## Si0.34375Ge0.65625/Si0.78125Ge0.21875, (001) orientation, at the in-plane lattice constant of Si0.78125Ge0.21875
ML-HSE06 with spin–orbit coupling results
remark: this method failed a lab check
electron barrier from the first layer into the second: -0.20 eV

## Ge/GaAs0.25P0.625Sb0.125 on AlAs(001)
ML-HSE06 with spin–orbit coupling results
remark: this method failed a lab check
electron barrier from the first layer into the second: 0.22 eV

## In0.5Ga0.5As0.9375Sb0.0625/In0.4375Al0.4375Ga0.125As, (001) orientation, at the in-plane lattice constant of InP
ML-HSE06 with spin–orbit coupling results
remark: this method failed a lab check
electron barrier from the first layer into the second: 0.44 eV

## Zn0.4375Mg0.5625Se/Al0.8125Ga0.1875P, (110) orientation, at the in-plane lattice constant of GaAs
ML-HSE06 with spin–orbit coupling results
remark: this method failed a lab check
electron barrier from the first layer into the second: -0.22 eV

## In0.125Ga0.875As/In0.1875Al0.8125P on GaAs(001)
ML-HSE06 with spin–orbit coupling results
remark: this method failed a lab check
electron barrier from the first layer into the second: 0.02 eV

## GaAs0.6875Sb0.3125/AlAs0.0625Sb0.9375, (001) orientation, at the in-plane lattice constant of Zn0.1875Mg0.8125Te
ML-HSE06 with spin–orbit coupling results
remark: this method failed a lab check
electron barrier from the first layer into the second: 1.17 eV

## Ge0.96875Sn0.03125/AlAs, (001) orientation, at the in-plane lattice constant of GaAs
ML-HSE06 with spin–orbit coupling results
remark: this method failed a lab check
electron barrier from the first layer into the second: 0.01 eV

## Ge/Al0.5625Ga0.4375As0.6875P0.3125, (110) orientation, at the in-plane lattice constant of Si
ML-HSE06 with spin–orbit coupling results
remark: this method failed a lab check
electron barrier from the first layer into the second: 0.04 eV

## Al0.1875Ga0.8125N/Mg0.375Zn0.625O, (0001) orientation, at the in-plane lattice constant of ZnO
ML-HSE06 with spin–orbit coupling results
remark: this method failed a lab check
electron barrier from the first layer into the second: -0.01 eV

## Al0.8125Ga0.1875N/In0.3125Al0.6875N, (0001) orientation, at the in-plane lattice constant of Cd0.0625Zn0.9375O
ML-HSE06 with spin–orbit coupling results
remark: this method failed a lab check
electron barrier from the first layer into the second: -1.03 eV

## AlAs/AlAs0.9375P0.0625, (110) orientation, at the in-plane lattice constant of GaAs
ML-HSE06 with spin–orbit coupling results
remark: this method failed a lab check
electron barrier from the first layer into the second: -0.02 eV

## Si0.25Ge0.75/Ge0.96875Sn0.03125 on Si(110)
ML-HSE06 with spin–orbit coupling results
remark: this method failed a lab check
electron barrier from the first layer into the second: -0.05 eV

## Si0.53125Ge0.46875/AlAs, (001) orientation, at the in-plane lattice constant of Ge
ML-HSE06 with spin–orbit coupling results
remark: this method failed a lab check
electron barrier from the first layer into the second: 0.28 eV

## In0.125Ga0.875As0.125Sb0.875/Zn0.8125Mg0.1875S0.25Te0.75, (001) orientation, at the in-plane lattice constant of InP
ML-HSE06 with spin–orbit coupling results
remark: this method failed a lab check
electron barrier from the first layer into the second: 0.31 eV

## Zn0.3125Cd0.6875S/In0.75Ga0.25As0.25P0.75 on InP(001)
ML-HSE06 with spin–orbit coupling results
remark: this method failed a lab check
electron barrier from the first layer into the second: -0.04 eV

## AlP0.75Sb0.25/Al0.875Ga0.125As0.3125P0.6875 on GaAs(001)
ML-HSE06 with spin–orbit coupling results
remark: this method failed a lab check
electron barrier from the first layer into the second: -0.03 eV